# Machine-learning estimates for known or invented materials

At the ML-HSE06 hybrid DFT level, Pt3MnCaO8 (R-3m) shows an estimated band gap of 2.92 eV.